1. Er5Ga3 deposited on diamond(001): ML-r2SCAN γ_int 3.10 J/m^2
2. amorphous SiLaAlOxNy (Si:La:Al = 80:14:6, O:N = 81:19): ML-HSE06 (remark: a learned potential made the glass) predicted band gap (tail states included) 4.72 eV
3. In5 Pd1 Rh1 Sr1 (space group R32, No. 155): ML-r2SCAN shear modulus 28.3 GPa
4. Ag2 Cd1 Sn1 Te4 (space group I-42m, No. 121), H interstitial: an ML model of the study of a defect (r²SCAN, against HSE06's band edges) (remark: further charges may be stable) E_form (mid-gap Fermi level, growth conditions favoring the defect) 1.45 eV
5. Ge5 Se10 Te4 Y6 (space group C2/c, No. 15): ML-r²SCAN+rVV10 effective mass of a hole (m*h) 0.70 m0
6. Al1 C1(10-1) surface (space group C2/m, No. 12): ML-r2SCAN workfunction 3.88 eV
7. MnCoNiAg3F11 (space group C2/c): ML-r²SCAN+U effective mass of a hole (m*h) 7.1 m0
8. Ag2 Ga3 Hg3 (space group P-3m1, No. 164): ML-r2SCAN resistivity ρ at 300 K 18.3 uOhm cm